Estimated by a model fitted to DFT

crystal	symmetry	system	method	remark	result
diamond cubic silicon	Fd-3m, No. 227	iodine–cobalt complex (I_Si–Co_i)	estimated hybrid DFT (HSE06)	-	complex binding energy (n-type limit, EF = Ec, positive if bound) 0.82 eV
beta-gallium oxide	-	copper–nitrogen complex (Cu_i–N_i)	surrogate hybrid DFT (HSE06)	shallow levels aren't counted	(3+/2+) level relative to the valence band maximum 1.33 eV
wurtzite ZnO	P63mc	Ga on O's site next to interstitial Li	ML-hybrid DFT (HSE06)	shallow levels aren't counted	(4+/2+) level relative to the valence band maximum 0.53 eV
ferroelectric orthorhombic hafnium oxide	-	arsenic substitutional on hafnium neighboring a vanadium interstitial defect	ML-estimated hybrid DFT (HSE06)	shallow levels aren't counted	(2+/1+) level's depth below the conduction band minimum 3.12 eV
wurtzite beryllium oxide	P6_3mc, No. 186	Cu_i diffusion, q=+2	surrogate DFT (r2SCAN)	-	migration barrier 1.1 eV
anatase titanium dioxide	-	arsenic–hydrogen complex (As_O–H_i)	surrogate hybrid DFT (HSE06)	shallow levels aren't counted	(6+/4+) level relative to the valence band maximum 2.25 eV
3C-silicon carbide	F-43m, No. 216	Nb_i diffusion, q=+2	ML-DFT (r2SCAN)	-	migration barrier 2.09 eV
monoclinic zirconia	P2_1/c, No. 14	diffusion of the Ga_O-V_O complex, q=+1	ML-hybrid DFT (HSE06)	-	migration barrier 2.79 eV
zircon (ZrSiO4)	-	magnesium–phosphorus complex (Mg_Zr–P_Si)	ML-hybrid DFT (HSE06)	-	complex binding energy (p-type limit, EF = Ev, positive if bound) 0.06 eV
quartz-type germanium dioxide	-	boron–cadmium complex (B_Ge–Cd_Ge)	ML-estimated hybrid DFT (HSE06)	-	complex binding energy (neutral defects, positive if bound) 1.38 eV
zinc-blende ZnTe	F-43m, No. 216	Si_i diffusion, q=0	ML-DFT (r2SCAN)	-	migration barrier 0.56 eV
α-quartz SiO2	P3221	Be on Si's site next to Lu on Si's site	ML-hybrid DFT (HSE06)	-	complex binding energy (neutral defects, positive if bound) 2.61 eV
zircon-type hafnium silicate	-	indium–rhenium complex (In_Si–Re_Si)	estimated hybrid DFT (HSE06)	shallow levels aren't counted	(0/1−) level relative to the valence band maximum 4.64 eV
ceria (CeO2)	Fm-3m, No. 225	barium–sodium complex (Ba_Ce–Na_i)	ML-estimated hybrid DFT (HSE06)	shallow levels aren't counted	(1+/1−) level relative to the valence band maximum 0.89 eV
SnO2	P42/mnm	Co migration by the interstitial mechanism, rutile, charge +1	surrogate hybrid DFT (HSE06)	-	migration barrier 0.39 eV
zinc-blende Si0.5Ge0.5	-	cadmium–germanium complex (Cd_Ge–Ge_i), ordered alloy phase	ML-hybrid DFT (HSE06)	shallow levels aren't counted	(2+/1+) level relative to the valence band maximum 0.06 eV
carbon	Fd-3m, No. 227	sulfur–chromium complex (S_C–Cr_i)	ML-estimated hybrid DFT (HSE06)	shallow levels aren't counted	(1−/2−) level relative to the valence band maximum 5.28 eV
diamond-cubic germanium	-	arsenic–tellurium complex (As_Ge–Te_Ge)	estimated hybrid DFT (HSE06)	-	complex binding energy (EF = Ev + Eg/2, positive if bound) -0.46 eV
wurtzite aluminum nitride	P6_3mc, No. 186	germanium–carbon complex (Ge_Al–C_i)	estimated hybrid DFT (HSE06)	shallow levels aren't counted	(0/1−) level relative to the valence band maximum 3.27 eV
wurtzite gallium nitride	-	iron–lithium complex (Fe_i–Li_i)	ML-hybrid DFT (HSE06)	-	complex binding energy (Fe_i¹⁺ + Li_i¹⁺ ⇌ (Fe_i–Li_i)²⁺, positive if bound) -0.29 eV
h-boron nitride	P6_3/mmc, No. 194	gallium–germanium complex (Ga_N–Ge_B)	ML-estimated hybrid DFT (HSE06)	-	complex binding energy (neutral defects, positive if bound) 2.7 eV
cubic yttrium oxide	-	tantalum–zirconium complex (Ta_Y–Zr_Y)	estimated hybrid DFT (HSE06)	-	complex binding energy (Ta_Y⁰ + Zr_Y⁰ ⇌ (Ta_Y–Zr_Y)⁰, positive if bound) 0.37 eV
tetragonal tin monoxide	P4/nmm, No. 129	Pd_i diffusion, q=0	ML-hybrid DFT (HSE06)	-	migration barrier 0.7 eV
ordered Hf0.5Zr0.5O2	Pc, No. 7	silver–yttrium complex (Ag_Zr–Y_Zr), ordered alloy phase	ML-hybrid DFT (HSE06)	-	complex binding energy (Ag_Zr³⁻ + Y_Zr¹⁻ ⇌ (Ag_Zr–Y_Zr)⁴⁻, positive if bound) -0.34 eV